1. hexagonal CuAgGa2O4 (11-20) surface in P-6m2, from the bulk band edges: ML-HSE06 hybrid DFT VBM depth below vacuum 5.25 eV
2. hexagonal KVSe2 in P6_3/m: ML-r2SCAN meta-GGA (remark: without LO-TO splitting) highest-frequency Γ mode without LO–TO splitting 332 1/cm
3. 2L-CuI: ML-r2SCAN+rVV10 (remark: this method failed a lab check) work of separation 0.255 J m⁻²
4. amorphous SiO2/HfO2 with an oxide layer of 75% V and 25% Pm: ML-r2SCAN meta-GGA (remark: a learned potential made the glass; this method failed a lab check; the HfO2 is largely crystalline) ΔV_T -0.276 V
5. tetragonal Cr5SiB2 in I4/mcm: ML-r2SCAN meta-GGA plasma frequency ω_p 1.98 eV
6. cubic ordered Zn0.0625Cd0.9375O in Im-3m: ML-HSE06 hybrid DFT heat of formation -1.04 eV atom⁻¹
7. Mg2SiO4 in Imma, N on O's site: ML-HSE06 hybrid DFT (remark: further charges may be stable) trap level E_t − E_v (0/+) 1.35 eV
8. monoclinic Ba6Ag3Sb2Se11 in P2: ML-r2SCAN meta-GGA heat of formation -1.42 eV atom⁻¹